# Learned estimates of DFT results for real and hypothetical materials (not first-principles results)

NbCrCa₄ (F4̄3m); ML-r²SCAN; ε″ (interband, 5 eV): 2.91
Y₄CoGa (C2/c); ML-r²SCAN; ε″ (interband, 5 eV): 5.82
Hf₃Zr₂₁Rh₇AuO₄₈ (F4̄3m); ML-r²SCAN; ε″ (interband, 5 eV): 3.79
BiIrRu₂ (Fm3̄m); ML-r²SCAN; ε″ (interband, 5 eV): 8.7
Sc₃GaNi₄Sn₂Ge (P4mm); ML-r²SCAN; ε″ (interband, 5 eV): 9.3
Sc₈As₃P₃S (R3̄m); ML-r²SCAN; ε″ (interband, 5 eV): 8.16
Si₄AgIr₄OsAu₂ (Cm); ML-r²SCAN; ε″ (interband, 5 eV): 9.7
LaInPd (P-62m); ML-r²SCAN; ε″ (interband, 5 eV): 7.49
WIn (P4/nmm); ML-r²SCAN; ε″ (interband, 5 eV): 12.0
Sm₃V₈Fe₉Pd₅Pt₁₀ (Fm3̄m); ML-r²SCAN; ε″ (interband, 5 eV): 8.19
YPtZn₃ (P2₁/m); ML-r²SCAN; ε″ (interband, 5 eV): 6.87
LuRhPdGa₂ (I4̄m2); ML-r²SCAN; ε″ (interband, 5 eV): 6.72
La₃B₈ (Immm); ML-r²SCAN; ε″ (interband, 5 eV): 7.45
Y₄CuMn₃ (Pm); ML-r²SCAN; ε″ (interband, 5 eV): 5.52
Y₃Ru₃Sn₇ (Amm2); ML-r²SCAN; ε″ (interband, 5 eV): 10.8
La2PtAl8 (P4/mmm); ML-r²SCAN; ε″ (interband, 5 eV): 8.30